Machine-learning estimates, not calculations

compound & method & remark & result \\
\hline
Si$_{2}$N$_{2}$O(110)–Sn(100) interface & ML-r²SCAN+rVV10 & this method failed its lab check & interface separation energy 1.08 J m⁻² \\
hexagonal YGa$_{2}$(10$\bar{1}$1)/hexagonal Ti(0001) interface & ML-r²SCAN+rVV10 & - & work of separation per unit area 3.11 J m⁻² \\
tetragonal RuO$_{2}$(100)/monoclinic MoTe$_{2}$(001) interface & ML-r²SCAN+rVV10 & - & work of separation per unit area 0.39 J m⁻² \\
cubic Ta(100)/orthorhombic TlI(010) interface & ML-r²SCAN+rVV10 & this method failed a lab check: work of separation & work of separation per unit area 1.21 J m⁻² \\
tetragonal MgGeAs$_{2}$(110)/orthorhombic Bi$_{2}$GeO$_{5}$(110) interface & ML-r²SCAN+rVV10 & - & work of separation per unit area 1.43 J m⁻² \\
tetragonal NbPd$_{3}$(101)/monoclinic HfTe$_{3}$(001) interface & ML-r²SCAN+rVV10 & - & work of separation per unit area 2.53 J m⁻² \\
cubic Ca$_{3}$PN(110)/cubic SiGe(110) interface & ML-r²SCAN+rVV10 & - & work of separation per unit area 1.34 J m⁻² \\
P63/mmc Nb2GaC(10-10) on Cmcm NiB(010) & ML-r²SCAN+rVV10 & - & work of separation per unit area 2.22 J m⁻² \\
tetragonal SnO$_{2}$(101)/rhombohedral In$_{6}$WO$_{12}$(0001) interface & ML-r²SCAN+rVV10 & - & work of separation per unit area 1.37 J m⁻² \\
tetragonal Ta$_{3}$B$_{2}$(110)/orthorhombic CsPbBr$_{3}$(010) interface & ML-r²SCAN+rVV10 & this method failed a lab check: work of separation & work of separation per unit area 1.76 J m⁻² \\
La$_{2}$SiO$_{5}$(100)–La(111) interface & ML-r²SCAN+rVV10 & this method failed a lab check: a work of adhesion's change between two substrates & interface separation energy 1.28 J m⁻² \\
cubic Ni$_{3}$Si(100)/triclinic HfZrO$_{4}$(101) [baddeleyite (-101)] interface & ML-r²SCAN+rVV10 & this method failed a lab check: work of separation & work of separation per unit area 1.76 J m⁻² \\
monoclinic Ta$_{2}$Te$_{3}$(20$\bar{1}$)/cubic BaTe(100) interface & ML-r²SCAN+rVV10 & this method failed a lab check: work of separation & work of separation per unit area 0.37 J m⁻² \\
orthorhombic Cu$_{3}$Sn(100)/hexagonal WC(10$\bar{1}$0) interface & ML-r²SCAN+rVV10 & - & work of separation per unit area 2.94 J m⁻² \\
V(110) on LaB6(111) (calcium hexaboride structure) & ML-r²SCAN+rVV10 & this method has passed no lab check, and failed one on pairs that react & interface separation energy 3.64 J m⁻² \\
hexagonal V$_{2}$AlC(0001)/cubic PdAs$_{2}$(100) interface & ML-r²SCAN+rVV10 & - & work of separation per unit area 3.67 J m⁻² \\